# Neural-network predictions (not simulated directly)

When BaCl$_6$Mg$_2$ (No. 162) is calculated with ML-rev-vdW-DF2, the energy of formation is -2.27 eV/atom.

We ran ML-r2SCAN on Fe$_2$Ga$_4$Se$_3$Sn (No. 164) and found that its estimated band gap is 0.00 eV.

When Au$_8$Fe$_2$Zn (No. 12) is calculated with ML-r2SCAN, the estimated band gap is 0.00 eV.

We ran ML-r2SCAN on TlLa(PO3)2 (C2/c) and found that its mean electron mass is 2.74 m_e.

We ran ML-r2SCAN on VN in contact with AlAs(001) and found that its interface energy is 0.73 J/m².

When 2L Bi is calculated with ML-r2SCAN+rVV10 (remark: this method failed a lab check), the work of separation is 0.374 J/m².

We ran ML-r2SCAN with HSE06's shift on Ge$_{37}$Se$_{32}$Te$_{31}$ glass (remark: a learned potential made the glass; this method failed a lab check) and found that its estimated Tauc gap is 0.76 eV.

When amorphous SiO$_2$/HfO$_2$ with a dipole layer of Ge oxide (10.9×10¹⁴ cations/cm²) is calculated with ML-r2SCAN (remark: a learned potential made the glass; this method failed a lab check; the HfO2 is largely crystalline), the threshold shift is -0.060 V.